Output of a DFT surrogate for real and hypothetical materials.

CuAu(101) on PdSi(011) (MnP structure) by ML-r²SCAN+rVV10 (remark: this method failed a lab check) => work of separation 2.48 J/m2